Estimates for ideal, clean interfaces

At the estimated r²SCAN+rVV10 level, a Heusler Co₂MnSn(110)/cubic In₂O₃(110) junction (remark: this method failed a lab check: work of separation) shows a work of separation of 1.97 J m-2. According to estimated r²SCAN+rVV10, a tetragonal Zr₂Ni(110)/triclinic CaGe₂O₅(010) junction (remark: this method failed a lab check: work of separation) has a work of separation of 2.91 J m-2. According to estimated r²SCAN+rVV10, a tetragonal Ir₃Si(001)/hexagonal Mg(0001) junction has a work of separation of 3.99 J m-2. At the estimated r²SCAN+rVV10 level, the Li₃PO₄(010)–Al₃Sc(111) interface (remark: this method failed a lab check: a work of adhesion's change between two substrates) shows a work of separation of 0.91 J m-2. According to estimated r²SCAN+rVV10, Fd-3m MgRh2O4(100) on Fm-3m CaSe(100) has a work of separation of 1.89 J m-2. According to estimated r²SCAN+rVV10, Pm-3m TiRu(111) on Fm-3m Cu(110) has a work of separation of 3.92 J m-2. At the estimated r²SCAN+rVV10 level, a WC-type MoP(0001)/cubic Nb₃Sn(111) junction shows a work of separation of 4.38 J m-2. At the estimated r²SCAN+rVV10 level, a perovskite Ti₃AlC(100)/tetragonal LaOCl(001) junction (remark: this method failed a lab check: work of separation) shows a work of separation of 1.03 J m-2. At the estimated r²SCAN+rVV10 level, a rhombohedral KTbS₂(101̄4)/cubic Li₂Se(110) junction shows a work of separation of 0.55 J m-2. At the estimated r²SCAN+rVV10 level, the IrO₂(101)–NiAl(110) interface (remark: this method has passed no lab check, and failed one on pairs that react) shows a work of separation of 3.43 J m-2. According to estimated r²SCAN+rVV10, an orthorhombic CrB(010)/hexagonal Al₅C₃N(0001) junction (remark: this method failed a lab check: work of separation) has a work of separation of 3.08 J m-2. At the estimated r²SCAN+rVV10 level, a L12 HfIr₃(100)/tetragonal ZnSnP₂(110) junction (remark: this method failed a lab check: work of separation) shows a work of separation of 3.84 J m-2. At the estimated r²SCAN+rVV10 level, the ZnTiO₃(101̄4)–Co(0001) interface (remark: this method failed a lab check: a work of adhesion's change between two substrates) shows a work of separation of 1.46 J m-2. At the estimated r²SCAN+rVV10 level, P63/mmc Hf(0001) on Pm-3m YPd3(111) shows a work of separation of 3.8 J m-2. According to estimated r²SCAN+rVV10, P63/mmc Mg(10-10) on I4/mmm In(110) has a work of separation of 1.17 J m-2. At the estimated r²SCAN+rVV10 level, a CrB-type TaB(001)/cubic ScPdSb(110) junction (remark: this method failed a lab check: work of separation) shows a work of separation of 2.72 J m-2.